Estimated by a model fitted to DFT

TaSe₃(001)/Y₂Ti₂O₇(110) junction by ML-r2SCAN+rVV10 (remark: this method failed a lab check: work of separation) => ideal work of separation 0.37 J/m²
Ag(111) on Ga2O3(11−20) (corundum structure) by ML-r2SCAN+rVV10 (remark: this method failed a lab check: a work of adhesion's change between two substrates) => ideal work of separation 0.86 J/m²
YH₂(110)/YF₃(010) junction by ML-r2SCAN+rVV10 (remark: this method failed a lab check: work of separation) => ideal work of separation 0.97 J/m²
Al(111) deposited on litharge-type PbO(001) by ML-r2SCAN+rVV10 (remark: this method failed a lab check: a work of adhesion's change between two substrates) => ideal work of separation 0.45 J/m²
Sr(111) deposited on ZrO₂(100) (polar orthorhombic hafnia type) by ML-r2SCAN+rVV10 (remark: this method failed a lab check: a work of adhesion's change between two substrates) => ideal work of separation 1.47 J/m²
Pm-3m SrHg(100) on P4/nmm BaHCl(001) by ML-r2SCAN+rVV10 (remark: this method failed a lab check: work of separation) => ideal work of separation 0.3 J/m²
WP₂(010)/Cu₂MgSiS₄(010) junction by ML-r2SCAN+rVV10 (remark: this method failed a lab check: work of separation) => ideal work of separation 0.41 J/m²
NdGaO₃(100)/GdScO₃(100) junction by ML-r2SCAN+rVV10 => ideal work of separation 3.21 J/m²
K₃P(0001)/MgAl₂O₄(111) junction by ML-r2SCAN+rVV10 => ideal work of separation 2.08 J/m²
Fm-3m AcH2(111) on Pm-3m PdCu3(110) by ML-r2SCAN+rVV10 => ideal work of separation 2.58 J/m²
SrN₂O₆(110)/cubic ZnS(110) junction by ML-r2SCAN+rVV10 => ideal work of separation 0.34 J/m²
AlGaN₂(010) [wurtzite (10-10)]/Fe₂O₃(10-11) junction by ML-r2SCAN+rVV10 => ideal work of separation 1.76 J/m²